Formula; Symmetry; Method; Plasma frequency [eV]
Mg3TaPt4; P4/mmm, no. 123; ML-r2SCAN; 5.67